Estimated by a model fitted to DFT

We ran estimated HSE06 on C on Ga's site next to La on Ga's site in alpha-GaN (remark: shallow levels aren't counted) and found that its ε(+1/0) above the valence band maximum is 3.03 eV.

We ran ML-HSE06 on substitutional Li on the Ga site directly beside the In_Ga substitutional defect in beta-Ga2O3 (remark: shallow levels aren't counted) and found that its transition level above valence band (0/-1) is 1.36 eV.